Estimates, from a fitted model

pretty sure the ML-estimated fundamental band gap of LiYbS2 (R-3m) is 2.59 eV
<!-- Zr0.98Gd0.02O2 ML-estimated energy gap: 5.9 eV -->